A fitted model's guesses for real and hypothetical materials (not first-principles results):

| compound | symmetry | functional | mean electron mass [electron masses] |
|---|---|---|---|
| C13H18As8 | P-1, No. 2 | ML-r2SCAN+rVV10 | 1.91 |
| BiSr2PO6 | R3, No. 146 | ML-r²SCAN | 0.92 |
| Ge19H15N2P | P-1, No. 2 | ML-r2SCAN+rVV10 | 0.56 |
| C22H28I4N4O2PtTe2 | P-1, No. 2 | ML-r2SCAN+rVV10 | 3.3 |